Q: What does ML-HSE give for Li on Cd's site in CdBeSe2 (space group Pmn21) (remark: further charges may be stable)?
A: The transition level below conduction band (0/-1) is 2.36 eV.

Task: estimate the ML-r²SCAN result for RuGa8Mn2Lu2Dy (space group P4/mmm, tetragonal).
Answer: resistivity times mean free path 25.3 ×10⁻¹⁶ Ω m²

Task: estimate the ML-r²SCAN result for EuNb4Al15Sn2Pd (space group P-3m1).
Answer: reflectance (550 nm) 54.2 %

Q: What does ML-r²SCAN give for CaTi4O9 (space group Cc) (at 300 K)?
A: The tunnelling percent of conductivity is 36.3.